Surrogate-model predictions (not calculations):

ML-r2SCAN+rVV10 shifted to the HSE06 gap run on monoclinic Cl6SnTe2 in C2/m finished: long-wavelength limit of the optical refractive index n∞ = 2.3
ML-r2SCAN+U shifted to the HSE06 gap run on MgVGe4O11 in Pna21 finished: long-wavelength limit of the optical refractive index n∞ = 1.7
ML-r2SCAN+U shifted to the HSE06 gap run on Mg3OF5 in P1 finished: long-wavelength limit of the optical refractive index n∞ = 1.41
ML-r2SCAN shifted to the HSE06 gap run on monoclinic Gd2O5Si in C2/c finished: long-wavelength limit of the optical refractive index n∞ = 1.8